Rough figures, taken from calculations and perturbed at random

The Nb–vacancy complex (Nb(Sn)–V(O)) in rutile tin(IV) oxide (space group P4_2/mnm) was studied in approximate HSE06 (remark: at or just beyond a band edge in HSE06), where its (+1/0) charge transition level below the CBM equals -0.32 eV.
Within approximate r²SCAN, V(Zr)-mediated Si(Zr) diffusion in zirconium(III) nitride (space group Fm-3m) (rock-salt) (remark: The lowest form has the vacancy as far from the guest as the definition allows, so they may repel, and be kept together only by the definition) is found to have a migration barrier in all three dimensions of 2.41 eV.
Within approximate HSE06, N on O's site next to interstitial Li in beta-Ga2O3 (space group C2/m) is found to have a pair binding energy (> 0 is attractive) for (N(O)-Li(i))^{+1} from N(O)^{0} + Li(i)^{+1} of -0.24 eV.
Within approximate r²SCAN, V(Cu)-mediated Al(Cu) diffusion in copper is found to have a migration barrier in all three dimensions of 0.84 eV.
Within approximate r²SCAN, V(O)-mediated F(O) diffusion in zinc monoxide (charge state +1) is found to have a migration barrier in the (0 0 1) plane of 2.49 eV.
Within approximate HSE06, interstitial Au diffusion in magnesium monoxide (charge state -1) is found to have a migration barrier in all three dimensions of 0.84 eV.
Within approximate HSE06, the La–La complex (La(Hf)–La(Hf)) in hafnium(IV) oxide (space group Pca2_1) (remark: the host may rearrange around La_Hf–La_Hf(+2); the host may rearrange around La_Hf–La_Hf(+1)) is found to have a (+2/+1) charge transition level below the CBM of 6.01 eV.
Within approximate HSE06, C on N's site next to O on N's site in wurtzite GaN (space group P63mc) is found to have a pair binding energy (> 0 is attractive) for (C(N)-O(N))^{+1} from C(N)^{0} + O(N)^{+1} of 0.21 eV.
The F–vacancy complex (F(O)–V(Si)) in sinoite (disilicon dinitride oxide) was studied in approximate HSE06 (remark: the host may rearrange around F_O–v_Si(+1); the host may rearrange around F_O–v_Si(0)), where its (+1/0) charge transition level above the VBM equals 2.75 eV.
Interstitial S diffusion in hafnium(IV) silicate (space group I4_1/amd) (zircon-type, charge state -2) was studied in approximate r²SCAN (remark: In r2SCAN a form with the displaced host atom further from the guest, or the host further rearranged, lies up to 0.7 eV below the lowest compact form), where its E_mig along [0 0 1] equals 0.49 eV.
V(Ca)-mediated In(Ca) diffusion in calcium difluoride (space group Fm-3m) (fluorite-type, charge state -1) was studied in approximate r²SCAN, where its migration barrier in all three dimensions equals 2.13 eV.
Within approximate HSE06, Zn on Si's site next to interstitial F in diamond cubic Si (space group Fd-3m) is found to have a (0/−1) charge transition level above the VBM of 0.58 eV.